Estimated by a model fitted to DFT

Compound	Functional	Remark	Work of separation [J/m²]
La2TiO5(100) deposited on Sb2Se3(100)	ML-predicted r2SCAN+rVV10	-	0.78
Pnma IrSi(011) on R-3m NaN3(01-12)	ML-predicted r2SCAN+rVV10	this method failed a lab check: work of separation	0.89
Al(001)/LaAlO3(11−20) stack	ML-predicted r2SCAN+rVV10	this method failed a lab check: a work of adhesion's change between two substrates	1.33
Pnma PtSi(100) on P63/mmc Ti2InN(10-10)	ML-predicted r2SCAN+rVV10	-	2.07
Cs(111) deposited on hexagonal CdSe(0001)A	ML-predicted r2SCAN+rVV10	this method failed a lab check: work of separation	0.94
Li2Se(110) deposited on InOF(101)	ML-predicted r2SCAN+rVV10	-	1.25
Cr2AlC(10-10) deposited on TbZn(110)	ML-predicted r2SCAN+rVV10	-	2.51
P63/mmc Hf2S(10-10) on P-3m1 Ni2In3(0001)	ML-predicted r2SCAN+rVV10	-	2.07